A fitted model's guesses for known or invented materials (not first-principles results).

Compound	Theory	Remark	Separation work [J/m^2]
tetragonal Sn(110) deposited on β-Mo₂N(100)	ML-r²SCAN+rVV10	this method failed a lab check	2.15
HfO₂(010) [Pbca] deposited on cubic IrP₃(110)	ML-r²SCAN+rVV10	this method failed a lab check	1.62
L12 NbRh₃(110) deposited on tetragonal Co₂B(110)	ML-r²SCAN+rVV10	this method failed a lab check	5.47
pyrite-type PdAs₂(111) deposited on fcc Cu(110), fit 3	ML-r²SCAN+rVV10	this method failed a lab check	2.62
I4/mmm TiGa3(001) on Fm-3m Co2MnSi(211), fit 3	ML-r²SCAN+rVV10	this method failed a lab check	3.94
Cmcm NaAlF4(010) on Cm ScAl3N4(010) [wurtzite (11-20)], fit 2	ML-r²SCAN+rVV10	this method failed a lab check	0.64
monoclinic MoO₂(100) deposited on cubic Ar(111)	ML-r²SCAN+rVV10	this method failed a lab check	0.20
Cmcm Pd3S(001) on Pmn21 Cu3PSe4(110)	ML-r²SCAN+rVV10	this method failed a lab check	1.39
fcc Al(100) deposited on tetragonal CuAl₂(110)	ML-r²SCAN+rVV10	this method failed a lab check	2.16
orthorhombic Ti₃B₄(001) deposited on cubic AlP(110)	ML-r²SCAN+rVV10	this method failed a lab check	2.29
P212121 Rb2S5(001) on Fd-3m LaPt2(111)	ML-r²SCAN+rVV10	this method failed a lab check	2.90
cubic Cu₃Au(110) deposited on cubic BaSnO₃(100)	ML-r²SCAN+rVV10	this method failed a lab check	1.86
cubic ZrMo₂(111) deposited on monoclinic MoO₂(100), fit 3	ML-r²SCAN+rVV10	this method failed a lab check	3.41
cubic NiAl(110) deposited on cubic HoTe(100)	ML-r²SCAN+rVV10	this method failed a lab check	1.54
cubic MgSe(100) deposited on monoclinic Ga₂Se₃(010)	ML-r²SCAN+rVV10	this method failed a lab check	0.63
cubic HfC(100) deposited on cubic GeTe(110)	ML-r²SCAN+rVV10	this method failed a lab check	1.00
fcc Co(111) deposited on columbite MgNb₂O₆(010)	ML-r²SCAN+rVV10	this method failed a lab check	1.35
post-perovskite CaPtO₃(010) deposited on tetragonal SrS₂(112)	ML-r²SCAN+rVV10	this method failed a lab check	1.74
cubic HoTl(110) deposited on fluorite CaF₂(111)	ML-r²SCAN+rVV10	this method failed a lab check	0.78
Im-3m Cs(110) on Pmmn CuTe(001)	ML-r²SCAN+rVV10	this method failed a lab check	0.85
tetragonal NaMgAs(001) deposited on monoclinic Ga₂O₃(100)	ML-r²SCAN+rVV10	this method failed a lab check	0.55
I-42d CuAlS2(110) on Fm-3m CeO2(110)	ML-r²SCAN+rVV10	this method failed a lab check	1.73
bcc Ta(110) deposited on hexagonal MoTe₂(0001)	ML-r²SCAN+rVV10	this method failed a lab check	1.52
c-BN(110) deposited on cubic La₂O₃(110)	ML-r²SCAN+rVV10	this method failed a lab check	1.53